Output of a DFT surrogate for real and hypothetical materials.

| crystal | symmetry | case | functional | solution energy referenced to the solute's elemental chemical potential [eV] |
|---|---|---|---|---|
| Al | Fm-3m | dilute Ba solute | ML-r²SCAN | 3.2 |
| silver | - | dilute limit of Cu doping | ML-r²SCAN | 0.4 |
| rhodium metal | I-43m, No. 217 | dilute limit of W doping | ML-r²SCAN | -1.2 |
| ruthenium | P6_3/mmc, No. 194 | dilute limit of Co doping | ML-r²SCAN | 0.6 |